# Surrogate-model predictions for real and hypothetical materials

| Crystal | Symmetry | Case | Method | Remark | Result |
|---|---|---|---|---|---|
| Al1 Cu3 Ge1 S5 | C2 | - | ML-r²SCAN+rVV10 | without LO-TO splitting | maximum zone-center phonon frequency (no LO-TO splitting) 443 cm⁻¹ |
| Cd2 In4 Sn1 Zn1 | Pm | - | ML-r²SCAN | - | shear modulus G 10.7 GPa |
| Ga(010) on PtSi(011) (MnP structure) | - | - | ML-r²SCAN+rVV10 | this method failed a lab check | ideal work of separation (W_sep) 2.07 J/m² |
| Ca1 O8 V2 Zr1 | I-4m2 | substitutional rhodium impurity at the oxygen site | ML-r²SCAN with HSE06 band edges | further charges may be stable | (+/0) thermodynamic transition level above the valence band edge 2.64 eV |
| Ca5MgS6 | C2/m | P on S's site | ML-r²SCAN+rVV10 with HSE06 band edges | further charges may be stable | (0/-) thermodynamic transition level above the valence band edge 1.38 eV |
| Cd3 Se4 Te1 Zn2 | Imm2 | - | ML-r²SCAN+rVV10 | - | electron effective mass m* 0.111 m_0 |
| silicon aluminum yttrium oxynitride glass (Al/(Si+Al+Y) = 0.37, Y/(Si+Al+Y) = 0.1, N/(N+O) = 0.12) | - | - | ML-r²SCAN+rVV10 | a learned potential made the glass | formation energy E_f -2.88 eV/atom |
| Ca1 Mg1 S4 Si1 | Pnma | (010) slab | ML-r²SCAN | - | valence band maximum below the vacuum level 5.56 eV |
| Ge8 S1 Se7 | Cc | substitutional bromine impurity at the selenium site | ML-HSE | further charges may be stable | (+/0) thermodynamic transition level above the valence band edge 1.26 eV |
| Sc2Si2O7(010) on a CaF2(111) substrate | - | - | ML-r²SCAN+rVV10 with HSE06 band edges | - | valence band step from CaF2 to Sc2Si2O7 2.51 eV |
| Pt1 Sn4 Y2 | Amm2 | - | ML-r²SCAN | - | shear modulus G 33.2 GPa |
| Cr1 Ge1 S3 | P-31m | (0001) slab | ML-r²SCAN | - | r²SCAN adsorption energy of OH 1.69 eV |
| aluminum magnesium oxynitride glass (Mg/(Al+Mg) = 0.26, N/(N+O) = 0.09) | - | - | ML-r²SCAN+rVV10 | a learned potential made the glass | modulus of elasticity in tension 150 GPa |
| Ba2 Br2 S1 | P-3m1 | - | ML-r²SCAN | - | r2SCAN electronic dielectric constant 3.42 |
| C8 Ti6 W1 | Amm2 | - | ML-r²SCAN | - | predicted bandgap energy 0.00 eV |
| Cs3 Ir2 O8 | R-3m | - | ML-HSE | - | predicted bandgap energy 0.63 eV |